Machine-learning estimates, not calculations

A complex of one Ge atom in place of a host B atom and a single Mn interstitial at nearest-neighbour separation in BN (F-43m) was studied in ML-predicted HSE06, where its energy lowering upon pairing, Ge_B(+1) + Mn_i(+2) → Ge_B–Mn_i(+3) equals -1.4 eV. The Ag_Mo-C_S pair in 2H-MoS2 (P63/mmc) was studied in ML-HSE06, where its neutral-state association energy equals 1.07 eV.